Output of a DFT surrogate for known or invented materials (not first-principles results)

[ML-r2SCAN+rVV10] amorphous Ge27Ga46Se27 (remark: a learned potential made the glass): formation energy relative to the pure elements = -0.18 eV per atom